Estimates for ideal, clean interfaces

Within ML-predicted r2SCAN+rVV10, Na(100) [Im-3m] grown on BaTiO3(100) [P4mm] (remark: this method failed a lab check: work of separation) is found to have a work of separation of 1.51 J/m².
CuSe2(010) [Pnnm] grown on SnO2(110) [P42/mnm] was studied in ML-predicted r2SCAN+rVV10 (remark: this method failed a lab check: work of separation), where its work of separation equals 0.45 J/m².
Within ML-predicted r2SCAN+rVV10, R-3m PtCoO2(0001) on P6/mmm ScB2(11-20) is found to have a work of separation of 6.3 J/m².
Within ML-predicted r2SCAN+rVV10, Ti3AlC2(0001) [P63/mmc] grown on Al2O3(11-23) [R-3c] (remark: this method failed a lab check: work of separation) is found to have a work of separation of 2.61 J/m².